Estimates, from a fitted model

For each compound: ML-estimated melting point T_m [K]; ML-estimated volume per atom [Å³]; ML-estimated modulus of rigidity [GPa]; ML-estimated room-temperature thermal conductivity [W/mK]; ML-estimated highest phonon frequency ω_max [cm⁻¹]
KSn2SeBr9 = 503 35 5.4 0.483 259
Mo2B3 = 2735 9.4 213 69 790
VH3 = 991 6.1 64 25.8 1609
Ba2Ga2S2Se3 = 1325 28 20.2 0.88 391
SbF5 = 374 15.1 14.5 2.57 745
Br5I4Ni3Rb3 = 920 32 7.6 0.71 243
orthorhombic ErOI (Pmmn) = 1713 24 23.4 2.98 509
W0.99Ti0.01C1.007 = 3375 10.4 300 113 669
Tl12Cr3SbTe12 = 715 32 7.3 0.350 223
YAu3 = 1560 19.3 31.6 37.2 157
LaScTe3 = 1664 31 25.7 0.99 217
In2AgS3Br = 1027 24 15.6 0.76 352
Ga14H16CuO2Cl2F12 = 511 13.4 10.9 1.81 2259
CrOs2 = 2375 13.6 173 27.7 266
Al3BiF12 = 1014 12.4 40.8 2.30 671
CsLaF4 = 1226 18.9 19.6 1.97 363